Every entry in this file is a machine-learned estimate of what the listed functional would return, not a calculated or measured result. Some random noise has been added.

For α-quartz SiO2 with the Sb_O substitutional defect sitting right next to interstitial Pt, we find the surrogate HSE06 pair dissociation energy (energy needed to split the neutral pair into isolated neutral defects) to be 5.38 eV.
Using surrogate HSE06, we find that the defect-pair binding energy for a pair of adjacent defects in SiGe (F-43m) comprising an extra Ru atom between lattice sites and Zr occupying one Ge site (remark: all defects neutral) is about 1.79 eV.
This section concerns the Al interstitial directly beside C on the As sublattice in zinc-blende GaAs, whose binding energy (cost of moving the two defects far apart, all species neutral) in surrogate HSE06 is 1.7 eV.
Within surrogate r2SCAN, the segregation energy (final minus initial energy as the dopant leaves the semiconductor interior for the best interface site) for an interstitial Ni atom at the buried interface of LaZn4-covered Si(001) (remark: an idealized interface) comes to -1.6 eV.
The table lists the surrogate HSE06 defect binding energy (pair and separate parts all uncharged, positive means bound) for the F_i defect with a single B atom replacing Ge as its nearest neighbour in Ge as 0.73 eV.
The surrogate r2SCAN value of the separation energy per unit area (after relaxation, impurity kept on the side that minimizes the energy) for Sc(0001) bonded to Ta-ended Ta2B(001) (CuAl2 structure) with F impurities at 7.5e14 cm⁻² in between (remark: not checked against measurements) is 2.0 J/m2.
Surrogate HSE06 | La2O3 with Si on the O sublattice sitting right next to Br occupying one O site | pairing energy (isolated neutral defects minus neutral pair, positive if bound) | about 1.6 eV
With exchange and correlation described by surrogate r2SCAN+rVV10, the relaxed adhesion energy (work per area to split the interface, minimized over which surface keeps the impurity) for a film of Cu(111) on Ru-ended caesium chloride-type RuSi(111) with N impurities at 9.8e14 cm⁻² at the interface (remark: this method has passed no lab check, and failed one on pairs that react) is about 2.3 J/m².
For the Zn(0001)/YF3(010) (β-YF3 structure) junction incorporating 1.2e15 atoms/cm² of C (remark: this method failed a lab check: a work of adhesion's change between two substrates), surrogate r2SCAN+rVV10 gives the film-substrate work of separation (including relaxation, with the impurity remaining on the surface where it is more stable) as about 0.31 J/m2.
For a system consisting of the Sn(100)/ε-TaN-type TaN(10-11) junction incorporating 7.2e14 atoms/cm² of Ti (remark: not checked against measurements), the surrogate r2SCAN relaxed interfacial work of separation is 2.7 J/m².
